{"formula": "a-Zr0.53Hf0.4La0.07OxNy (N/(N+O) = 0.07)", "xc": "ML-DFT (r2SCAN)", "remark": "a learned potential made the glass", "ε_s": 23}
{"formula": "amorphous Co91Zr9", "xc": "ML-DFT (r2SCAN)", "remark": "a learned potential made the glass", "formation energy [eV/atom]": 0.0}
{"formula": "a-As6Ge64S17Si13", "xc": "ML-r²SCAN+D3", "remark": "a learned potential made the glass", "formation energy [eV/atom]": -0.1}
{"formula": "a-Si0.65Al0.35OxNy (N/(N+O) = 0.52)", "xc": "ML-r²SCAN+rVV10", "remark": "a learned potential made the glass", "formation energy [eV/atom]": -2.0}
{"formula": "La5Cu4AuFe15", "sg": "I4mm", "xc": "ML-DFT (r2SCAN)", "shear modulus [GPa]": 31}
{"formula": "Ag2ZnSiSe3S", "sg": "Cm", "case": "neutral S vacancy (VS), S-rich", "xc": "ML-r²SCAN+rVV10", "ΔE_f [eV]": 2.3}
{"formula": "CrBr3(0001) on a ThSiO4(110) substrate", "xc": "ML-r²SCAN+rVV10", "remark": "this method failed a lab check", "ideal work of separation [J/m^2]": 0.3}
{"formula": "HoNiSb(110) covered by AgTcO4(001)", "xc": "ML-r²SCAN+rVV10 with HSE06 band edges", "remark": "4f levels left out", "valence band offset ΔE_v (positive if lower in the substrate) [eV]": -2.3}
{"formula": "BiP2S6(101) slab", "sg": "P4_2/m", "xc": "ML-DFT (r2SCAN)", "E_surf [J/m^2]": 0.1}
{"formula": "Hf4C3Bi2", "sg": "R-3m", "xc": "ML-r²SCAN, quasi-harmonic to first order", "α_V/3 at 300 K (r2SCAN) [ppm/°C]": 9}
{"formula": "Sc2Si2O7(110) covered by Ni(001)", "xc": "ML-r²SCAN+rVV10", "remark": "this method failed a lab check", "ideal work of separation [J/m^2]": 1.3}
{"formula": "Zr4AuC3(10-10) slab", "sg": "P6_3/mmc", "xc": "ML-RPBE", "oxygen adsorption energy calculated with the RPBE functional [eV]": -2.1}
{"formula": "VAs3O7", "sg": "P-1", "case": "(001) surface", "xc": "ML-r²SCAN+rVV10", "ionisation energy [eV]": 6.2}
{"formula": "interface of InxAl1−xN (x = 0.375) with In0.125Al0.5625Ga0.3125N (substrate: AlN(0001))", "xc": "ML-HSE06 with spin–orbit coupling", "remark": "this method failed a lab check", "conduction band offset ΔE_c (positive if lower in the first layer) [eV]": 0.7}
{"formula": "Ti2PtAuBN", "sg": "P-3m1", "xc": "ML-DFT (r2SCAN)", "K_0 [GPa]": 210}
{"formula": "La3Ir–a-ZrO2 interface, interfacial oxygen 7 nm⁻²", "xc": "ML-DFT (r2SCAN)", "remark": "a learned potential made the glass", "W_sep (unrelaxed) [J/m^2]": 3.7}